Approximate values: calculated results with some random noise added.

The value we adopt for the approximate DFT-r2SCAN three-dimensional migration energy of V_{Zn}-mediated Cu_{Zn} diffusion in TeZn (F-43m, zinc-blende, charge state -3) (remark: The guest and the vacancy have formal charges of one sign, so they may repel, and be kept together only by the definition) is about 0.63 eV.
For Ru migration by the interstitial mechanism in BN (P63/mmc, hexagonal, charge +2), the energy barrier for migration within the (0 0 1) plane at the approximate DFT-HSE06 level of theory is 3.35 eV.
At the approximate DFT-HSE06 level, the barrier to migration in the [0 0 1] direction for V_{Hf}-mediated Ta_{Hf} diffusion in HfO2 (Pca21, polar orthorhombic, charge state -3) is about 2.8 eV.
The approximate DFT-r2SCAN prediction for the barrier to migration in the [0 1 0] direction of V_{O}-mediated C_{O} diffusion in O2Zr (P21/c, monoclinic, charge state 0) is 2.48 eV.
System: diffusion of interstitial chlorine in CSi (F-43m, 3C, charge state +1); functional: approximate DFT-HSE06; three-dimensional migration energy: 2.01 eV.
Within approximate DFT-r2SCAN, the energy barrier for migration within the (0 0 1) plane for diffusion of interstitial titanium in Se2W (P63/mmc, bulk 2H, charge state +1, unpaired electrons: 3) comes to 0.69 eV.
